1. Tl in Cu at 400 K: ML-r²SCAN grain boundary segregation free energy -0.77 eV
2. MgRh2Ag (I4/mmm): ML-r²SCAN ħω_p 4.80 eV